Machine-learning estimates, not calculations

2H-tungsten(IV) sulfide, In-on-W substitution next to a Se-on-S substitution (InW–SeS) / surrogate HSE06 (remark: shallow levels aren't counted) / Ec − ε(-1/-2): 0.98 eV
zircon-type hafnium(IV) silicate, La-on-Si substitution next to a Nb-on-Hf substitution (LaSi–NbHf) / ML-predicted HSE06 (remark: shallow levels aren't counted) / Ec − ε(-2/-3): 0.14 eV